Estimates, from a fitted model

ML-estimated heat of formation [eV/at.]:
BaY$_2$O$_4$, -3.7
FeSeI, -0.35
Rb2NaBCl6, -1.9
Ni(BrO3)2, -0.25
C$_3$Ag, 0.59
ScSeI, -1.7
CrRh$_3$, -0.12
AuI$_3$, -0.06